These calculated values have been blurred a little, so none is exact

1. 4H-SiC, Ti_Si-N_i complex: approximate HSE06 (remark: Ti_Si–N_i can rearrange into a lower defect; N_i can rearrange into a lower defect) complex binding energy, Ti_Si(0) + N_i(-1) → Ti_Si–N_i(-1) 1.35 eV
2. monoclinic HfO2 (P21/c), C-on-O substitution and substitutional C on the O site on neighbouring sites: approximate HSE06 (remark: a level of C_O–C_O may be missing) reaction energy gain for C_O(+1) + C_O(+1) → C_O–C_O(+2) 6.35 eV
3. molybdenite (MoS2) (P63/mmc), interstitial H immediately neighbouring a single Mo vacancy: approximate HSE06 complex binding energy with E_F at the valence band's top 1.11 eV
4. monoclinic Ga2O3, C_O substitution next to Si substituting for Ga: approximate HSE06 binding energy (positive if they attract) (C_O(0) + Si_Ga(+1) → C_O–Si_Ga(+1)) -0.13 eV
5. In0.5Ga0.5As, with In and Ga in alternate (001) planes (the real alloy is mostly random), S replacing an As atom paired with Si replacing a Ga atom: approximate HSE06 charge-neutral pair binding energy -0.89 eV
6. HfZrO4 (Pc), first-neighbour pair formed by one Al atom in place of a host Zr atom and W substituting for Hf, an ordered alloy: approximate HSE06 complex binding energy, Al_Zr(-1) + W_Hf(-2) → Al_Zr–W_Hf(-3) -0.06 eV
7. wurtzite AlN, substitutional C on the N site directly beside the Ga-on-Al substitution: approximate HSE06 binding energy (positive if they attract) (C_N(-1) + Ga_Al(0) → C_N–Ga_Al(-1)) 0.68 eV
8. bulk hexagonal BN, N in place of one B atom next to the B vacancy: approximate HSE06 (remark: v_B can rearrange into a lower defect) binding energy (positive if they attract) (N_B(0) + v_B(-1) → N_B–v_B(-1)) 1.1 eV
9. hexagonal GaN, Sn_Ga-V_Ga complex: approximate HSE06 binding energy in the neutral charge state 2.81 eV
10. silicon, 1NN complex of the H interstitial with one F atom in an interstitial position: approximate HSE06 Fermi-level-dependent binding energy at the valence band's top 0.03 eV
11. monoclinic ZrO2, substitutional La on the Zr site and Y on the Zr sublattice on neighbouring sites: approximate HSE06 binding energy for La_Zr(-1) + Y_Zr(-1) → La_Zr–Y_Zr(-2) -0.2 eV
12. zinc-blende ZnS, single Ag atom replacing Zn in the first coordination shell of Na substituting for Zn: approximate HSE06 neutral complex dissociation energy 0.77 eV